ML estimates for possibly hypothetical materials (not simulated directly):

ML-HSEsol run on Ga2TiS4 [P4/nnc, #126] finished: electronic permittivity = 6.5
ML-hybrid DFT (HSE06) run on Hg2Co2MgCa6O10 [R-3m, #166] finished: electronic permittivity = 4.5
ML-DFT (r2SCAN) run on ZnCd2Te3 [Cc, #9] finished: electronic permittivity by r2SCAN = 7.6
ML-hybrid DFT (HSE06) run on InBi3O6 [R-3, #148] finished: electronic permittivity = 5.1
ML-DFT (r2SCAN) run on Sc4GeCO10 [C2/c] finished: electronic permittivity by r2SCAN = 4.0
ML-DFT (r2SCAN) run on Sc2Te2Se [P63/mmc, #194] finished: electronic permittivity = 10
ML-hybrid DFT (HSE06) run on InCdPTe [R3m, #160] finished: electronic permittivity = 9
ML-DFT (r2SCAN) run on Al7ScTe16O44 [P1, #1] finished: electronic permittivity = 4.2